Surrogate-model predictions for materials that may not exist (not calculations)

| Compound | Method | Remark | Interfacial work of separation [J/m²] |
|---|---|---|---|
| Fm-3m NaCl(100) on Fm-3m Fe3Si(110) | ML-r²SCAN+rVV10 | this method failed a lab check | 0.46 |
| film of cubic C(111) on cubic Fe(110) | ML-r²SCAN+rVV10 | this method failed a lab check | 6.18 |
| Fm-3m YH2(111) on P63/mmc WSe2(0001) | ML-r²SCAN+rVV10 | this method failed a lab check | 0.65 |
| film of cubic TiRu(110) on TiO2(100) (P42/mnm) | ML-r²SCAN+rVV10 | this method failed a lab check | 2.49 |